# Approximate values from a learned model for materials that may not exist (not calculations)

formula & space group & functional & result \\
\hline
orthorhombic Co4Fe15Zn11Ge8 & Amm2, #38 & ML-r2SCAN & ρ 7.93 g cm⁻³ \\
Na3Dy3Be4Te7Se3 & R-3m & ML-r2SCAN+rVV10 & vibrational Helmholtz energy A_vib at 100 K 25.8 meV per atom \\
Ac4Sn3 & I-43d & ML-r2SCAN & cohesive energy of the solid 4.26 eV per atom \\
orthorhombic Al2Na3As3 & Cmcm, #63 & ML-r2SCAN with spin–orbit coupling & spin-splitting coefficient α for conduction electrons 0.0000 eV Å \\
orthorhombic GaZn3Hf4 & Pmm2, #25 & ML-r2SCAN & product of resistivity and electron mean free path along the most favourable axis 7.6 ×10⁻¹⁶ Ω m² \\
cubic TcMnCrSb & F-43m, #216 & ML-r2SCAN & 700–1350 nm absorption cross section per volume of a sphere in water in the small-particle limit 4.37 μm²/μm³ \\
CaAcHfAlO6 & P63/mmc & ML-r2SCAN & vibrational Helmholtz energy A_vib at 1000 K -238 meV per atom \\
rhombohedral Co5Sc4Sb & R-3m, #166 & ML-r2SCAN & paramagnetic Curie temperature θp 565 K \\